Estimated by a model fitted to DFT

At the surrogate hybrid DFT (HSE06) level, Si on the O site neighboring an O interstitial (Si(O)–O(i)) in α-quartz SiO2 (remark: shallow levels aren't counted) shows a (3+/4+) CTL above the VBM of 0.16 eV. At the estimated DFT (r2SCAN) level, interstitial Co diffusion in ordered crystalline InGaZnO4 (P2/m) (+1 charge state) shows a migration barrier of 0.5 eV. At the ML-estimated hybrid DFT (HSE06) level, an In atom occupying an Al lattice site neighboring a N atom occupying an O lattice site (InAl–NO) in sapphire (Al2O3) shows a pair binding energy (positive if bound) for neutral defects of 0.15 eV. According to ML-predicted hybrid DFT (HSE06), a Br atom occupying an O lattice site neighboring a Cu atom occupying a Hf lattice site (BrO–CuHf) in monoclinic HfO2 (P2_1/c) (remark: shallow levels aren't counted) has a (2-/-) CTL above the VBM of 2.94 eV. According to ML-estimated hybrid DFT (HSE06), a Nb atom occupying a B lattice site neighboring an O interstitial defect (Nb(B)–O(i)) in cubic BN has a pair binding energy (positive if bound) for Fermi level in the middle of the gap of 1.8 eV. According to ML-hybrid DFT (HSE06), Mg on Al's site next to interstitial N in wurtzite AlN (P63mc) has a pair binding energy (positive if bound) for (Mg(Al)-N(i))^{•} formed from Mg(Al)^{×} + N(i)^{•} of 1.46 eV. According to estimated hybrid DFT (HSE06), a C atom occupying a Si lattice site neighboring a Mg atom occupying a Si lattice site (CSi–MgSi) in β-Si3N4 (remark: shallow levels aren't counted) has a (0/+) CTL above the VBM of 0.38 eV. At the estimated hybrid DFT (HSE06) level, substitutional Ag neighboring substitutional S (AgSi–SSi) in Si-I shows a pair binding energy (positive if bound) for Fermi level in the middle of the gap of 2.09 eV. According to ML-hybrid DFT (HSE06), Ge on In's site next to Zn on In's site in zinc-blende InP (F-43m) has a pair binding energy (positive if bound) for (Ge(In)-Zn(In))^{×} formed from Ge(In)^{•} + Zn(In)′ of 0.28 eV. At the ML-predicted hybrid DFT (HSE06) level, an In atom occupying a Ga lattice site neighboring a Sn atom occupying a Ga lattice site (InGa–SnGa) in wurtzite GaN shows a pair binding energy (positive if bound) for neutral defects of -0.02 eV. According to surrogate hybrid DFT (HSE06), a C atom occupying an As lattice site neighboring a P atom occupying a Ga lattice site (CAs–PGa) in zincblende GaAs (F-43m) (remark: shallow levels aren't counted) has a donor ionization energy (0/+) of 0.25 eV. According to ML-predicted DFT (r2SCAN), C migration by the vacancy mechanism in HfSiO4 (I41/amd) (zircon-type, on O's site, paired with a vacancy of O, charge +2) has a migration barrier of 2.22 eV.